Values estimated by a neural network for real and hypothetical materials (not simulated directly)

Calculations on a neutral vacancy on the Cr sublattice in TlLaCr₂O₈ (P4/nnc, no. 126) (Cr-rich regime) with ML-r2SCAN meta-GGA yield a formation energy E_f of 10.8 eV.
Calculations on a neutral Hf vacancy in Ca3Ce2HfN6 (C2/m) (Hf-rich) with ML-r2SCAN meta-GGA yield a formation energy E_f of 10.5 eV.
With ML-r2SCAN meta-GGA, we obtain for a neutral vacancy on the Li sublattice in Li₂FeAlSe₄ (I4̄2m, no. 121) (Li-rich regime) a formation energy E_f of 3.1 eV.
With ML-r2SCAN meta-GGA, we obtain for a neutral La vacancy in La5Ru2 (C2/c) (La-rich) a formation energy E_f of 2.0 eV.
Calculations on a neutral vacancy on the S sublattice in Ba₄SnSiS₈ (P2₁2₁2, no. 18) (S-rich regime) with ML-r2SCAN+rVV10 yield a formation energy E_f of 1.6 eV.
With ML-r2SCAN meta-GGA, we obtain for a neutral vacancy on the S sublattice in CsYGeS₄ (P2₁, no. 4) (S-rich regime) a formation energy E_f of 1.8 eV.
Calculations on a neutral vacancy on the Zr sublattice in La₁₆Hf₃Zr₉O₄₈ (R3̄, no. 148) (Zr-rich regime) with ML-r2SCAN meta-GGA yield a formation energy E_f of 15.2 eV.
With ML-r2SCAN+rVV10, we obtain for a neutral vacancy on the Ag sublattice in Na₆Mg₂Ag₃Sb₃P₄ (P1̄, no. 2) (Ag-rich regime) a formation energy E_f of 0.6 eV.